## SnV2O7 in P212121, no. 19
ML-DFT-HSE06 results
predicted band gap Eg: 4.28 eV

## La2CeTh4WO16 in Pc
ML-DFT-HSE06 results
predicted band gap Eg: 3.52 eV

## BiAg3F6 in P21/c, no. 14
ML-DFT-HSE06 results
predicted band gap Eg: 3.87 eV

## Rb2AuVS4 in Fddd, no. 70
ML-GW (G0W0 from r²SCAN) results
predicted band gap Eg: 2.58 eV

## AgAsO2 in Pbca, no. 61
ML-G0W0 with spin-orbit coupling results
predicted band gap Eg: 3.77 eV

## Cd2AuGaSe4 in Cm, no. 8
ML-DFT-HSE06 results
predicted band gap Eg: 0.31 eV

## C11H12N4O3S in C2/c, no. 15
ML-DFT-HSE06 results
predicted band gap Eg: 3.67 eV

## SrMnOS in Pnma, no. 62
ML-DFT-HSE06 results
predicted band gap Eg: 3.60 eV